Predictions of a model fitted to DFT for materials that may not exist (not simulated directly):

[ML-r2SCAN+rVV10] CsLaTeS in R3m, no. 160, at 300 K: heat capacity weighted anharmonic linewidth percent of frequency = 1.93
[ML-r2SCAN+U] MnNbO₄ in P1̄, no. 2, at 300 K: heat capacity weighted anharmonic linewidth percent of frequency = 1.84